# Neural-network predictions for materials that may not exist (not first-principles results)

Q: What does ML-r2SCAN+rVV10 give for t-ZrO₂(100) covered by m-LaVO₄(001) (remark: this method failed a lab check)?
A: The interfacial work of separation is 1.40 J/m².

Q: What does ML-r2SCAN+rVV10 give for a (0001)-oriented ZnIn₂Se₃ surface (P3m1, #156)?
A: The surface energy is 0.15 J/m².

Q: What does ML-DFT (r2SCAN) give for Sr6TcO8 (Fm-3m)?
A: The predicted band gap is 1.85 eV.

Q: What does ML-DFT (r2SCAN) give for the (100) surface of BaAuSi (P213)?
A: The work function Φ is 2.92 eV.

Task: estimate the ML-r2SCAN+rVV10 with HSE06 band edges result for a L12 VRh₃(110) contact on monoclinic Sc₂Si₂O₇(110) (remark: this method failed a lab check).
Answer: electron barrier height 1.92 eV

Task: estimate the ML-hybrid DFT (HSE06) result for InMg₂O₅ (C2/c, #15).
Answer: predicted band gap 3.79 eV

Task: estimate the ML-HSE06 with spin–orbit coupling result for Al0.5Ga0.5As0.9375Sb0.0625/Si0.78125Ge0.21875 on Ge(001) (remark: this method failed a lab check).
Answer: Ec(second layer) - Ec(first layer) -0.79 eV

Q: What does ML-DFT (PBEsol) give for the V_Zn (q = 0) defect in Sr₃Ag₃Zn₂ (Cmcm, #63) (Zn-rich)?
A: The formation enthalpy is 0.64 eV.

Q: What does ML-DFT (r2SCAN) give for Cs₂MgZn₂S₄ (Ibam, #72)?
A: The G-modulus is 15.6 GPa.

Q: What does ML-DFT (r2SCAN) give for BaBiO(PO₄) (P-1, #2)?
A: The optical dielectric constant is 3.40.

Q: What does ML-hybrid DFT (HSE06) give for MgScZnMoF11 (Cm)?
A: The optical dielectric constant is 2.18.

Task: estimate the ML-DFT (r2SCAN) result for a (10-11)-oriented Hg₁₅Ni₁₃O₂₈ surface (P-3, #147).
Answer: ionization potential (IP) 5.23 eV